1. Ca10Ni5Sc4O21 (C2/c): ML-r²SCAN+U shear modulus 82 GPa
2. rhombohedral Ba₆O₁₈W₃Y₂ (R3̄m, rhombohedral): ML-r2SCAN meta-GGA shear modulus 62 GPa